Ag2ScSbO5 in P21/c, (11-1) surface
functional: ML-r²SCAN+rVV10
ionization potential: 5.69 eV

Rb2PbZn2Se4 in C2/m, (201) surface
functional: ML-r²SCAN+rVV10
ionization potential: 4.05 eV

NaMn(SeO4)2 in C2/m, (11-1) surface
functional: ML-DFT-PBEsol
ionization potential: 7.39 eV

BaCu4Se3 in Cmcm, (130) surface
functional: ML-r²SCAN+D4
ionization potential: 3.90 eV

NbBi3Se7(0 1 1) in C222_1, no. 20
functional: ML-DFT (r2SCAN)
ionization potential: 5.36 eV

La3Al5O12 in Ia-3d, (110) surface
functional: ML-DFT (r2SCAN)
ionization potential: 5.95 eV

SnHf4Pb5O15(0001) in R-3, no. 148
functional: ML-DFT (r2SCAN)
ionization potential: 5.07 eV

Zr3Si4Ge2N12(1 0 0) in P2_1, no. 4
functional: ML-DFT (r2SCAN)
ionization potential: 5.78 eV